Q: What does ML-r2SCAN+rVV10 give for Te-Sb-Se glass (31 at.% Sb and 21 at.% Se, balance Te) (remark: a learned potential made the glass)?
A: The elastic modulus (E) is 20.4 GPa.

Task: estimate the ML-r2SCAN+rVV10 result for zirconium silicon aluminum oxide glass (Zr₀.₄₁Si₀.₃₆Al₀.₂₃O₁.₈₈₅) (remark: a learned potential made the glass).
Answer: elastic modulus (E) 103 GPa